Machine-learning estimates for real and hypothetical materials (not calculations).

| crystal | symmetry | theory | result |
|---|---|---|---|
| In2SiS | I-42d, No. 122 | ML-r2SCAN | maximum g33 over all directions 27 mV m/N |
| Mg3Al11Cu3Rh6Au3 | C2/m | ML-r2SCAN | volume-normalised absorption cross-section of a small spherical particle in water over 400–700 nm 20.1 μm²/μm³ |
| Al2Sb2Se7 | C2/c, No. 15 | ML-r2SCAN+rVV10 | predicted minimum direct energy gap 1.59 eV |
| CsBS2O8 | C2/c, No. 15 | ML-r2SCAN+rVV10 | mean atomic volume 14.3 A^3/atom |